However they are worded, all statements below give machine-learned estimates of the named method's results, not calculations or measurements. Some random noise has been added.

In this work, the pairwise binding energy for the Pt interstitial immediately neighbouring N at an interstitial site in GaP (F-43m) (remark: all defects neutral) at the ML-estimated HSE06 level is 2.6 eV.
For Pt at a site normally held by Si and substitutional Ta on the Si site side by side in β-Si3N4, the association energy (energy released on pairing, with all species neutral) at the ML-estimated HSE06 level of theory is 4.4 eV.
Next is the S interstitial with an interstitial Ag atom as its nearest neighbour in wurtzite AlN, where ML-estimated HSE06 puts the pair binding strength (energy by which the neutral pair lies below its separate neutral constituents) at 3.15 eV.
ML-estimated HSE06 predicts the pairing energy (isolated neutral defects minus neutral pair, positive if bound) for the nearest-neighbour pair of the O_Sb substitutional defect and Cd substituting for Ga in zinc-blende GaSb to be 1.47 eV.
The ML-estimated HSE06 number for the binding energy (separated minus paired, all defects neutral) of substitutional Ni on the Zn site adjacent to Ca occupying one Zn site in ZnSe is 0.71 eV.
For reference, the ML-estimated HSE06 neutral complex binding energy for Sb on the O sublattice immediately neighbouring the Co-on-Sn substitution in litharge-type SnO is 1.09 eV.
Estimated neutral-state binding energy for HfO2 (P21/c) containing Au on the Hf sublattice and a single Co interstitial as nearest neighbours (ML-estimated HSE06): 4.88 eV.
Our ML-estimated HSE06 estimate of the defect-defect binding energy for N at an interstitial site and Y on the Zn sublattice side by side in zinc-blende ZnS (remark: all defects neutral) is about 3.4 eV.
As for a single Ag interstitial next to the H interstitial in ZnS (F-43m), the binding energy (energy released when two neutral defects form a neutral pair) with ML-estimated HSE06 comes out at 1.3 eV.
Turning to one N atom in place of a host O atom adjacent to the Al_Sn substitutional defect in SnO2, the ML-estimated HSE06 complex binding energy (sum of the two neutral formation energies minus that of the neutral pair) amounts to 0.41 eV.
Property: defect-pair binding energy; system: the B interstitial directly beside Bi at a site normally held by N in BN (F-43m) (remark: all defects neutral); ML-estimated HSE06 value: about -0.8 eV.
For a defect pair in CdTe (F-43m) with the Bi_Cd substitutional defect next to the Cr interstitial (remark: all defects neutral), the binding energy expected from ML-estimated HSE06 is about 1.6 eV.
For a system consisting of vanadium at a site normally held by Ga next to O occupying one As site in GaAs (F-43m), the ML-estimated HSE06 complex binding energy (sum of the two neutral formation energies minus that of the neutral pair) is 1.08 eV.
Result for the nearest-neighbour pair of Pt at an interstitial site and the Ti_i defect in GaP (F-43m), ML-estimated HSE06 level, neutral complex binding energy: 1.6 eV.
The short answer is that the ML-estimated HSE06 defect binding energy (pair and separate parts all uncharged, positive means bound) for a single C atom replacing O next to the Se_O substitutional defect in wurtzite ZnO is 0.3 eV.
ML-estimated HSE06 pair binding energy (energy of the isolated neutral defects minus that of the neutral pair) for one Nb atom in an interstitial position with interstitial vanadium as its nearest neighbour in Al2O3 (C2/m): about 2.5 eV.
